Learned estimates of DFT results for known or invented materials.

With ML-r²SCAN, we obtain for Si₃Ir₂S₃ (R3̄) a conduction-band effective mass of 1.20 m_e.
Calculations on monoclinic tantalum oxynitride (100) on top of tetragonal silver gallium sulfide (101) with ML-r²SCAN+rVV10 with HSE06 band edges yield a valence-band offset (TaON minus AgGaS₂) of -1.64 eV.
With ML-r²SCAN+rVV10 with HSE06 band edges, we obtain for monoclinic copper germanium selenide (010) on top of rhombohedral MgAl₂Se₄(0001) a valence-band offset (Cu₂GeSe₃ minus MgAl₂Se₄) of 0.11 eV.
Calculations on HfSnMoO₆ (Cc) with ML-r²SCAN yield an enthalpy of formation of -2.51 eV/atom.